# A fitted model's guesses for materials that may not exist (not first-principles results)

[ML-PBEsol] Mg8Se7S [F-43m]: bulk modulus = 49.1 GPa